Approximate values: calculated results with some random noise added.

Using approximate HSE06 + SOC, we find that the energy of segregation from the bulk for Si0.5Ge0.5 contacted by an amorphous Ti0.33(Si,Ge)0.67 film incorporating boron on silicon site 7 (adjacent to 4 Ti, 2 Ge and 2 Si, sample 4) is about -0.6 eV.
Approximate HSE06 (Ansatz, unrelaxed, spin orbit: False) puts the energy of segregation from the bulk for the Sb_Si defect with 1 Ti and 4 Si in its coordination shell at site 2 in plane 1 of the Si/a-Ti0.50Si0.50 junction (wide sample 9) at about -0.86 eV.
The approximate HSE06 + SOC energy of segregation from the bulk for the Al_Si defect coordinated to 2 Ge and 2 Si at site 1 in plane 2 of Si0.5Ge0.5/a-Ti0.33(Si,Ge)0.67 junction sample 3 is -0.14 eV.
For the P-on-Si substitution with 3 Y and 3 Si neighbours in the film of the a-Y0.33Si0.67-on-Si contact (site 3, sample 4), the energy of segregation from the bulk at the approximate r2SCAN (VASP, relaxed) level of theory is -1.2 eV.
